Approximate values: calculated results with some random noise added.

Approximate r²SCAN | Sc_Al or Sc_Ga at the Al0.25Ga0.75N/GaN(0001) interface (2.85×10¹⁴ cm⁻²) | interface segregation energy with respect to a bulk-like site in Al0.25Ga0.75N | 0.11 eV
For the interface segregation energy with respect to a bulk-like site in Si0.5Ge0.5 for Al in place of Ge or Si at the interface of Si0.5Ge0.5 on Si(111) (1.95×10¹⁴ per cm²) (remark: the alloy is an ordered stand-in), the approximate HSE value is about 0.04 eV.
The approximate HSE prediction for the interface segregation energy with respect to a bulk-like site in Si0.5Ge0.5 of F_i at the Si0.5Ge0.5/Si(001) heterointerface (1.69×10¹⁴ cm⁻²) (remark: the alloy is an ordered stand-in) is about -0.08 eV.
We consider Si substituting for Al, Ga or In at the In0.5Al0.5As/In0.5Ga0.5As(001) interface (1.44×10¹⁴ cm⁻²), for which the approximate HSE interface segregation energy with respect to a bulk-like site in In0.5Ga0.5As is about 0.00 eV.
According to approximate r²SCAN, the interface segregation energy with respect to a bulk-like site in Si0.5Ge0.5 for Sb substituting for Ge or Si at the Si0.5Ge0.5/Si(111) heterointerface (0.65×10¹⁴ cm⁻²) (remark: the alloy is an ordered stand-in) equals -0.05 eV.
The approximate r²SCAN result for the interface segregation energy with respect to a bulk-like site in In0.5Ga0.5As of Zn_Ga or Zn_In at the In0.5Ga0.5As/InP(001) interface (1.43×10¹⁴ cm⁻²) is about 0.06 eV.
In approximate r²SCAN, the ΔE_seg (bulk Si → interface) associated with C substituting for Ge or Si at the Si0.5Ge0.5/Si(110) heterointerface (0.6×10¹⁴ cm⁻²) (remark: the alloy is an ordered stand-in) is about -0.03 eV.
Within the approximate r²SCAN approximation, the ΔE_seg (bulk Si → interface) for C incorporated on Ge or Si sites at the boundary between the Ge layer and the underlying Si(111) (0.65×10¹⁴ cm⁻²) takes the value about -0.10 eV.
The entry for Sn substituting for Ge or Si at the Si0.5Ge0.5/Si(111) heterointerface (0.65×10¹⁴ cm⁻²) (remark: the alloy is an ordered stand-in) records the approximate r²SCAN interface segregation energy with respect to a bulk-like site in Si0.5Ge0.5 as -0.14 eV.
For Sn incorporated on Ge or Si sites at the boundary between the Ge layer and the underlying Si(111) (0.65×10¹⁴ cm⁻²), the approximate r²SCAN ΔE_seg (bulk Si → interface) is about -0.1 eV.
Approximate HSE interface segregation energy with respect to a bulk-like site in In0.5Ga0.5As for In0.5Al0.5As on In0.5Ga0.5As(001) with Cu incorporated interstitially at the interface (1.44×10¹⁴ cm⁻²): about 0.09 eV.
The ΔE_seg (bulk Si → interface) obtained with approximate r²SCAN for C incorporated on Ge or Si sites at the boundary between the Ge layer and the underlying Si(111) (0.65×10¹⁴ cm⁻²) is about -0.10 eV.
For a system consisting of O replacing As at the interface between Al0.5Ga0.5As and the GaAs(001) substrate (1.56×10¹⁴ cm⁻²), the approximate HSE interface segregation energy with respect to a bulk-like site in GaAs is -1.07 eV.
The approximate r²SCAN interface segregation energy with respect to a bulk-like site in Si0.75Ge0.25 for Sn substituting for Ge or Si at the Si0.75Ge0.25/Si(001) heterointerface (0.42×10¹⁴ cm⁻²) (remark: the alloy is an ordered stand-in) is -0.06 eV.
Approximate r²SCAN predicts the interface segregation energy with respect to a bulk-like site in Si0.25Ge0.75 for aluminum replacing germanium or silicon at the interface between the Ge layer and the Si0.25Ge0.75(001) substrate (1.59×10¹⁴ cm⁻²) (remark: the alloy is an ordered stand-in) to be about -0.13 eV.
The short answer is that the approximate r²SCAN interface segregation energy with respect to a bulk-like site in GaAs for AlAs on GaAs(001) with F incorporated interstitially at the interface (0.78×10¹⁴ cm⁻²) is about -0.83 eV.
The approximate r²SCAN data give the interface segregation energy with respect to a bulk-like site in GaAs for Si_Al or Si_Ga at the Al0.25Ga0.75As/GaAs(001) interface (0.78×10¹⁴ cm⁻²) as about 0.03 eV.
Density functional theory with approximate HSE puts the interface segregation energy with respect to a bulk-like site in In0.5Ga0.5As for N_As or N_P at the In0.5Ga0.5As/InP(001) interface (1.43×10¹⁴ cm⁻²) at 0.0 eV.
